README: all listed values are machine-learned estimates of what the stated method would give and should not be cited as calculations or measurements. Some random noise has been added.

The table lists the ML-r2SCAN+rVV10 interfacial work of separation for the Bi (0001)/V-terminated VB2 (0001) junction incorporating 8.9e14 atoms/cm² of Cl (remark: this method has passed no lab check, and failed one on pairs that react) as 0.4 J/m².
The predicted relaxed separation work for the Al3Sc (111)/Ta2C (01-11) interface after the addition of 2.9 O atoms per square nanometre (remark: this method has passed no lab check, and failed one on pairs that react), using ML-r2SCAN+rVV10, is 2.2 J/m².
For the Nb (110)/polar orthorhombic hafnia-type ZrO2 (210) stack with 2.6e14 H atoms per square centimetre between the layers (remark: this method failed a lab check: a work of adhesion's change between two substrates), we find the ML-r2SCAN+rVV10 relaxed separation energy per unit area to be 1.8 J/m².
For HfC (110) coated with Al (111), with 1.2e15 atoms/cm² of Cl at the boundary (remark: not checked against measurements), the ML-r2SCAN relaxed separation energy per unit area is 1.2 J/m².
Question: For the Cu (111)-on-Sc-terminated ScB2 (0001) interface carrying 13.0 atoms/nm² of Al (remark: this method has passed no lab check, and failed one on pairs that react), what is the relaxed film-substrate work of separation in ML-r2SCAN+rVV10? Answer: about 3.3 J/m².
At the ML-r2SCAN level, the work of separation after relaxation for Co (0001)/rutile-type TiO2 (100) with Cl at a coverage of 1/2 ML between film and substrate (remark: not checked against measurements) is about 0.2 J/m².
In the case of In (101) bonded to MgF2 (110) with 0.45 ML of P in between (remark: this method failed a lab check: a work of adhesion's change between two substrates), the relaxed work of adhesion from ML-r2SCAN+rVV10 is 0.57 J/m².
ML-r2SCAN+rVV10 predicts the film-substrate work of separation (including relaxation, with the impurity remaining on the surface where it is more stable) for an overlayer of Rh (001) on PtCoO2 (01-12) with 9.3 N atoms per square nanometre at the buried interface (remark: this method has passed no lab check, and failed one on pairs that react) to be 2.3 J/m².
System: the Cr (110)/α-cristobalite-type SiO2 (101) junction incorporating N at 4.9 atoms per nm² (remark: this method failed a lab check: a work of adhesion's change between two substrates); functional: ML-r2SCAN+rVV10; work of separation (relaxed separated slabs minus the joined interface, per unit area, with the impurity on its preferred side): about 0.4 J/m².
Using ML-r2SCAN+rVV10, we find that the relaxed separation energy per unit area for the Sn (100)/Pd2Si (11-21) boundary decorated with an amount of H equivalent to 1.08 ML (remark: this method has passed no lab check, and failed one on pairs that react) is about 0.8 J/m².
With exchange and correlation described by ML-r2SCAN, the work of separation (relaxed separated slabs minus the joined interface, per unit area, with the impurity on its preferred side) for a layer of Pd (111) on a substrate of β-silicon nitride-type Si3N4 (10-10) with F at 0.57 monolayer coverage sandwiched between them (remark: not checked against measurements) is about 0.0 J/m².
For Zn (0001) in contact with MoSi2 (110) across an interface containing 7.1e14 N atoms per square centimetre (remark: not checked against measurements), the interfacial work of separation at the ML-r2SCAN level of theory is 0.8 J/m².
Note on the Ba (110)/MoC (10-10) interface after the addition of N at 7.5 atoms per nm² (remark: this method has passed no lab check, and failed one on pairs that react): film-substrate work of separation (including relaxation, with the impurity remaining on the surface where it is more stable) with ML-r2SCAN+rVV10 is 2.0 J/m².
What does ML-r2SCAN give for the relaxed separation work of a layer of Ru (0001) on a substrate of quartz-type GeO2 (0001) with B at an areal density of 3.6 nm^-2 sandwiched between them (remark: not checked against measurements)? about 0.2 J/m².
What does ML-r2SCAN+rVV10 give for the relaxed separation work (lower of the values for leaving the impurity on the film or on the substrate) of Ir (111) bonded to CaSnO3 (001) with Mg impurities at 1.1e15 cm⁻² in between (remark: this method failed a lab check: a work of adhesion's change between two substrates)? 3.2 J/m².
The ML-r2SCAN data give the work of separation for Cu (001) bonded to α-cristobalite-type SiO2 (101) with 4.9 atoms of C per square nanometre in between (remark: not checked against measurements) as about 0.10 J/m².
